Estimates, from a fitted model

ML-estimated band-gap energy [eV]:
In₄Mn₉O₁₅ is 2.62
Rb0.2Cs0.8Tl0.9Cl3 is 2.56
BaRb₂Se₈ is 1.88
P2Te1.8O1.2 is 1.69
TbGd(PS4)2 is 2.98
CdTi₃CsSbS₉ is 1.40
SnCs₁₆Cl₄O₈ is 2.60
Rb₂Fe₂.₈Ni₀.₂CuSe₆ is 0.52
Ga₂Se₁.₅₂Te₁.₄₈ is 1.57
Zn₃Rb₂Se₄ is 3.04
Cmc21 Ba2GdAlS5 is 3.39
Hg₃Na₂Se₄ is 1.47
As₈Ba₉S₂₁ is 2.35
TiCoSb₀.₉₄As₀.₀₆ is 0.96
K₁.₈Na₀.₂ReH₉ is 5.61
CdBrCl is 5.03